At the ML-r²SCAN level, monoclinic Na4YSbO6 (C2) shows a zone-center wavenumber νLO of the highest longitudinal mode of 626 cm^-1.
According to ML-r²SCAN, orthorhombic Sr2Cu3O5 (Cmmm) has a zone-center wavenumber νLO of the highest longitudinal mode of 628 cm^-1.
According to ML-r2SCAN+rVV10, monoclinic BaTeSe4 (C2/m) has a zone-center wavenumber νLO of the highest longitudinal mode of 235 cm^-1.
According to ML-r2SCAN+rVV10, cubic AgSc5Te8 (F-43m) has a zone-center wavenumber νLO of the highest longitudinal mode of 259 cm^-1.
According to ML-r²SCAN, monoclinic FeAs4 (C2/c) has a zone-center wavenumber νLO of the highest longitudinal mode of 340 cm^-1.
According to ML-r²SCAN, Ba4Sr4Ca3ZnO12 (Cm) has a zone-center wavenumber νLO of the highest longitudinal mode of 532 cm^-1.
At the ML-r²SCAN level, tetragonal Zr2RuPdSb2 (I-42d) shows a zone-center wavenumber νLO of the highest longitudinal mode of 248 cm^-1.
At the ML-r²SCAN level, triclinic KLu2ZnCu5O7 (P1) shows a zone-center wavenumber νLO of the highest longitudinal mode of 708 cm^-1.
According to ML-r²SCAN, Ba2Cu3Ge3C2O11 (P1) has a zone-center wavenumber νLO of the highest longitudinal mode of 1421 cm^-1.
At the ML-r2SCAN+rVV10 level, tetragonal NaAgAl2Se4 (I-4) shows a zone-center wavenumber νLO of the highest longitudinal mode of 396 cm^-1.
At the ML-r²SCAN level, triclinic Ag2SeS4 (P1) shows a zone-center wavenumber νLO of the highest longitudinal mode of 439 cm^-1.
According to ML-r²SCAN, Zn3Cu9Te4O24 (P21/c) has a zone-center wavenumber νLO of the highest longitudinal mode of 738 cm^-1.
According to ML-r2SCAN+U, monoclinic Co(SeO3)F (P21/c) has a zone-center wavenumber νLO of the highest longitudinal mode of 883 cm^-1.
According to ML-r2SCAN+rVV10, orthorhombic NH4Fe(CO3)(OH)2 (Pnma) has a zone-center wavenumber νLO of the highest longitudinal mode of 3667 cm^-1.
According to ML-r²SCAN, hexagonal Sc2NbSb3O12 (P63/m) has a zone-center wavenumber νLO of the highest longitudinal mode of 812 cm^-1.
According to ML-r²SCAN, monoclinic CsRbTl2Ni2F6 (Pm) has a zone-center wavenumber νLO of the highest longitudinal mode of 481 cm^-1.
At the ML-r2SCAN+rVV10 level, monoclinic Ag3SbSe2S2 (C2) shows a zone-center wavenumber νLO of the highest longitudinal mode of 359 cm^-1.
According to ML-r2SCAN+U, orthorhombic Ti3Mn3CrF22 (Cmcm) has a zone-center wavenumber νLO of the highest longitudinal mode of 730 cm^-1.
According to ML-r2SCAN+U, orthorhombic CoScZrO5 (Pbam) has a zone-center wavenumber νLO of the highest longitudinal mode of 758 cm^-1.
According to ML-r²SCAN, Sr2TiOF6 (Cc) has a zone-center wavenumber νLO of the highest longitudinal mode of 943 cm^-1.
At the ML-r²SCAN level, monoclinic BaSrMgPdO4 (Cm) shows a zone-center wavenumber νLO of the highest longitudinal mode of 685 cm^-1.
At the ML-r2SCAN+rVV10 level, PH4Ga(CO3)(OH)2 (Pnma) shows a zone-center wavenumber νLO of the highest longitudinal mode of 3374 cm^-1.
At the ML-r2SCAN+U level, orthorhombic Sr4Fe2O7 (Cmce) shows a zone-center wavenumber νLO of the highest longitudinal mode of 726 cm^-1.
At the ML-r²SCAN level, rhombohedral K7Ta(SO4)6 (R-3) shows a zone-center wavenumber νLO of the highest longitudinal mode of 1283 cm^-1.
According to ML-r²SCAN, orthorhombic SrGdO2F (Pnma) has a zone-center wavenumber νLO of the highest longitudinal mode of 601 cm^-1.
According to ML-r²SCAN, tetragonal Mg5SeO4 (I4/mmm) has a zone-center wavenumber νLO of the highest longitudinal mode of 661 cm^-1.
At the ML-r2SCAN+U level, rhombohedral CrAlF6 (R-3) shows a zone-center wavenumber νLO of the highest longitudinal mode of 748 cm^-1.
According to ML-r2SCAN+rVV10, monoclinic CsAgUTe3 (P2/c) has a zone-center wavenumber νLO of the highest longitudinal mode of 159 cm^-1.
According to ML-r²SCAN, orthorhombic CaZnO2 (Pna21) has a zone-center wavenumber νLO of the highest longitudinal mode of 613 cm^-1.
According to ML-r²SCAN, monoclinic yttrium titanium tantalate (Cm) has a zone-center wavenumber νLO of the highest longitudinal mode of 863 cm^-1.
At the ML-r²SCAN level, tetragonal AgInGa2S4 (I-4) shows a zone-center wavenumber νLO of the highest longitudinal mode of 367 cm^-1.
At the ML-r2SCAN+rVV10 level, triclinic AuNiF6 (P-1) shows a zone-center wavenumber νLO of the highest longitudinal mode of 624 cm^-1.